Surrogate-model predictions

With ML-r2SCAN+rVV10, we obtain for orthorhombic AlGaN₂ (010) [wurtzite (10-10)] deposited on cubic lanthanum phosphide (100) a work of separation of 1.16 J/m².